Estimated by a model fitted to DFT

{"compound": "cubic BN", "system": "Cd_B-H_i pair", "method": "ML-HSE06", "binding energy of the complex formed via Cd_B(-1) + H_i(-1) → Cd_B–H_i(-2) [eV]": -0.16}
{"compound": "monoclinic HfO2", "system": "Cu_i-N_i complex", "method": "estimated HSE06", "neutral binding energy [eV]": 3.28}
{"compound": "zinc-blende InP", "space_group": "F-43m", "system": "Sc_In substitution beside carbon replacing a phosphorus atom", "method": "surrogate HSE06", "reaction energy gain for C_P(-1) + Sc_In(0) → C_P–Sc_In(-1) [eV]": -0.03}
{"compound": "C-type Y2O3", "system": "nearest-neighbor pair of an O vacancy and an As_O substitution", "method": "ML-HSE06", "neutral binding energy [eV]": 2.39}
{"compound": "silicon", "system": "complex of a single Cl interstitial and the Pd_Si substitutional defect at nearest-neighbour separation", "method": "ML-estimated HSE06", "binding energy, neutral complex from neutral partners [eV]": 1.47}
{"compound": "HfZrO4", "space_group": "Pc", "system": "Ta-on-Hf substitution directly beside substitutional Be on the Hf site, an ordered alloy", "method": "surrogate HSE06", "binding energy (positive if they attract) (between neutral defects) [eV]": 3.92}
{"compound": "baddeleyite (ZrO2)", "system": "Ba_Zr-H_i pair", "method": "ML-HSE06", "reaction energy gain for Ba_Zr(0) + H_i(+1) → Ba_Zr–H_i(+1) [eV]": 0.43}
{"compound": "α-Ge", "system": "Cl_Ge-Te_Ge pair", "method": "ML-predicted HSE06", "binding energy (positive if they attract) (Cl_Ge(-1) + Te_Ge(+2) → Cl_Ge–Te_Ge(+1)) [eV]": 1.94}